trigonal K3InF6 in P-31c, (0001)-oriented surface, from the bulk band edges; ML-HSE06; valence band maximum below the vacuum level: 8.38 eV